Machine-learning estimates, not calculations

When Im-3m K(100) on Fm-3m NaCl(100) is calculated with surrogate r2SCAN+rVV10 (remark: this method failed a lab check: work of separation), the work of interfacial separation is 0.2 J/m^2. We ran surrogate r2SCAN+rVV10 on bct indium(101) grown on body-centered cubic potassium(110) and found that its work of interfacial separation is 0.8 J/m^2. We ran surrogate r2SCAN+rVV10 on cubic copper niobium selenide (100) grown on cubic lead titanate (100) and found that its work of interfacial separation is 1 J/m^2. We ran surrogate r2SCAN+rVV10 on hexagonal LiPd(101̄0) grown on trigonal GST(0001) (remark: this method failed a lab check: work of separation) and found that its work of interfacial separation is 1.4 J/m^2. When fluorite-type dysprosium dihydride (111) grown on orthorhombic Nb₅B₆(010) is calculated with surrogate r2SCAN+rVV10, the work of interfacial separation is 2.7 J/m^2. When Fm-3m CoSi2(110) on Fd-3m PrPt2(110) is calculated with surrogate r2SCAN+rVV10, the work of interfacial separation is 3.5 J/m^2. When P-6m2 ZrTe(11-20) on Fm-3m Rb2O(110) is calculated with surrogate r2SCAN+rVV10 (remark: this method failed a lab check: work of separation), the work of interfacial separation is 1.5 J/m^2. When Im-3m Mo(111) on P63/mmc Ti2AlC(0001) is calculated with surrogate r2SCAN+rVV10, the work of interfacial separation is 4.1 J/m^2. When cubic HfW₂(100) grown on α-Ti₃SiC₂(0001) is calculated with surrogate r2SCAN+rVV10, the work of interfacial separation is 5.2 J/m^2. When cubic lithium bromide (110) grown on monoclinic strontium metaniobate (010) is calculated with surrogate r2SCAN+rVV10, the work of interfacial separation is 0.8 J/m^2. We ran surrogate r2SCAN+rVV10 on I4/mmm SrGa4(101) on R-3m Bi2Te3(0001) (remark: this method failed a lab check: work of separation) and found that its work of interfacial separation is 0.8 J/m^2. When orthorhombic calcium orthostannate (010) grown on tetragonal manganese(II) fluoride (100) is calculated with surrogate r2SCAN+rVV10, the work of interfacial separation is 1.2 J/m^2. We ran surrogate r2SCAN+rVV10 on hexagonal BaAg₅(112̄1) grown on tetragonal pentamolybdenum trisilicide (101) and found that its work of interfacial separation is 2.5 J/m^2. When Cmcm YGe3(010) on P42/mnm RuO2(110) is calculated with surrogate r2SCAN+rVV10, the work of interfacial separation is 3.5 J/m^2. We ran surrogate r2SCAN+rVV10 on Fm-3m Mg2Si(111) on R-3c Ga2O3(0001) and found that its work of interfacial separation is 1.8 J/m^2. We ran surrogate r2SCAN+rVV10 on ε-Cu₁₅Si₄(110) grown on cubic LaCd(110) and found that its work of interfacial separation is 2.5 J/m^2. When a film of cadmium(0001) on dinickel boride (101) is calculated with surrogate r2SCAN+rVV10 (remark: this method has passed no lab check, and failed one on pairs that react), the work of separation (WoS) is 2.5 J/m^2. We ran surrogate r2SCAN+rVV10 on cubic LaMg₂(100) grown on cubic Laves phase ZrW₂(100) and found that its work of interfacial separation is 3.1 J/m^2. When orthorhombic trinickel boride (010) grown on orthorhombic chromium monoboride (111) is calculated with surrogate r2SCAN+rVV10, the work of interfacial separation is 5.1 J/m^2. When tetragonal BaNb₄O₆(001) grown on cubic magnesium sulfide (100) is calculated with surrogate r2SCAN+rVV10 (remark: this method failed a lab check: work of separation), the work of interfacial separation is 0.7 J/m^2. When orthorhombic zirconium digermanide (010) grown on trigonal Ni₂In₃(0001) is calculated with surrogate r2SCAN+rVV10, the work of interfacial separation is 2.2 J/m^2. We ran surrogate r2SCAN+rVV10 on monoclinic Pt₆Si₅(001) grown on tetragonal lanthanum oxyfluoride (101) (remark: this method failed a lab check: work of separation) and found that its work of interfacial separation is 1.3 J/m^2. We ran surrogate r2SCAN+rVV10 on face-centered cubic palladium(111) grown on cubic indium antimonide (100) (remark: this method failed a lab check: work of separation) and found that its work of interfacial separation is 2.4 J/m^2. We ran surrogate r2SCAN+rVV10 on Cmce Ga(111) on P42/nmc ZrO2(100) (remark: this method failed a lab check: work of separation) and found that its work of interfacial separation is 1 J/m^2.